Estimated by a model fitted to DFT

Q: What does ML-predicted HSE06 give for B at a Be site paired with Nb substituting for Be in wurtzite BeO (remark: shallow levels aren't counted)?
A: The transition level below conduction band (+2/+1) is 3.78 eV.

Q: What does ML-predicted HSE06 give for Be at an interstitial site directly beside an interstitial F atom in 4H-SiC (remark: shallow levels aren't counted)?
A: The depth of the +1/-1 level below the CBM is 0.51 eV.

Task: estimate the ML-HSE06 result for As on N's site next to Mg on Al's site in wurtzite AlN (remark: shallow levels aren't counted).
Answer: charge transition level (+1/0) below the conduction band minimum 4.22 eV

Q: What does ML-estimated HSE06 give for the nearest-neighbour configuration of Ba substituting for Hf and a vacancy on the Hf sublattice in m-HfO2 (remark: shallow levels aren't counted)?
A: The CBM-referenced depth of ε(0/-2) is 3.9 eV.